Surrogate-model predictions

- orthorhombic ScSi(001) with a hexagonal Re(0001) overlayer: estimated r²SCAN+rVV10 work of separation per unit area 3.58 J/m²
- P4/mmm FePt(100) on Pnma Co2Si(101): estimated r²SCAN+rVV10 work of separation per unit area 4.77 J/m²
- Sb(0001) on a tugarinovite-structured MoO2(−101) substrate: estimated r²SCAN+rVV10 (remark: this method has passed no lab check, and failed one on pairs that react) interface separation energy 0.33 J/m²
- wurtzite CuI(11-20) with a tetragonal KAlF4(001) overlayer: estimated r²SCAN+rVV10 work of separation per unit area 0.2 J/m²
- Zr(0001) on MoN-ended MoN(11−20) (δ-MoN structure): estimated r²SCAN+rVV10 (remark: this method has passed no lab check, and failed one on pairs that react) interface separation energy 4.53 J/m²
- tetragonal W5Si3(101) with a hexagonal Nb3Te4(10-10) overlayer: estimated r²SCAN+rVV10 work of separation per unit area 2.11 J/m²
- rhombohedral ZnSnO3(11-20) with a β′-TaRu(101) overlayer: estimated r²SCAN+rVV10 (remark: this method failed a lab check: work of separation) work of separation per unit area 3.75 J/m²
- tetragonal Ca4As2O(001) with a L21 Co2FeAl(100) overlayer: estimated r²SCAN+rVV10 (remark: this method failed a lab check: work of separation) work of separation per unit area 1.57 J/m²
- rock-salt NiO(100) with a tetragonal BaTiO3(100) overlayer: estimated r²SCAN+rVV10 work of separation per unit area 2.7 J/m²
- trigonal Sc2C(01-11) with a bcc Na(110) overlayer: estimated r²SCAN+rVV10 work of separation per unit area 0.86 J/m²
- fcc Cu(100) with a tetragonal Zr5Te4(110) overlayer: estimated r²SCAN+rVV10 work of separation per unit area 1.7 J/m²
- I-42d AgGaSe2(101) on P42/mnm MgF2(110): estimated r²SCAN+rVV10 work of separation per unit area 0.46 J/m²
- tetragonal K2PdCl4(001) with a bcc W(100) overlayer: estimated r²SCAN+rVV10 (remark: this method failed a lab check: work of separation) work of separation per unit area 2.14 J/m²
- rhombohedral CdCl2(0001) with an antifluorite Li2O(111) overlayer: estimated r²SCAN+rVV10 work of separation per unit area 0.23 J/m²
- half-Heusler ZrCoBi(100) with a cubic TaN(100) overlayer: estimated r²SCAN+rVV10 (remark: this method failed a lab check: work of separation) work of separation per unit area 2.3 J/m²
- tetragonal Pr2O2Te(101) with a cubic Na2Se(111) overlayer: estimated r²SCAN+rVV10 work of separation per unit area 0.68 J/m²